# ML estimates for possibly hypothetical materials

When YF3 [Pnma] is calculated with ML-r²SCAN, the refractive index is 1.595.

We ran ML-HSE06, on the structure from r²SCAN, of the electrons alone, at long wavelengths on FeNi2AsO6 [R32] and found that its refractive index is 2.21.

When CrScGa2O6 [R3] is calculated with ML-HSE06, the refractive index is 2.05.

We ran ML-HSE06 on Ca2NaIO6 [Fm-3m] and found that its refractive index is 1.75.

We ran ML-r²SCAN on BiAg2LaO2Te2 [Pna2_1] and found that its refractive index is 3.27.

We ran ML-HSE06 on Mg2Al2H9F3 [P3] and found that its refractive index is 1.614.

When CrCuP2S6 [C2/c] is calculated with ML-r²SCAN and r²SCAN+rVV10, the refractive index is 2.75.

When SnSi2O6 [C2/c] is calculated with ML-HSE06, the refractive index is 1.68.

When K4P6N12Se [I-43m] is calculated with ML-r²SCAN, the refractive index is 1.84.

We ran ML-r²SCAN, of the electrons alone, at long wavelengths on NbNaO3 [Amm2] and found that its refractive index is 2.15.

We ran ML-r²SCANh, of the electrons alone, at long wavelengths on GaSiO3 [P-31m] and found that its refractive index is 1.79.

We ran ML-HSE06 on GeBiCuTeS2 [Cmcm] and found that its refractive index is 3.97.

When CrRbP2S7 [C2] is calculated with ML-r²SCAN and HSE06, the refractive index is 2.13.

We ran ML-PBE0, of the electrons alone, at long wavelengths on SrZn2O3 [Cmc21] and found that its refractive index is 1.84.

We ran ML-HSE06 on RbSrFe3O6 [P21] and found that its refractive index is 1.88.

When Mo5Sn3Ni3Mg2O26 [P4/mmm] is calculated with ML-HSE06, the refractive index is 1.97.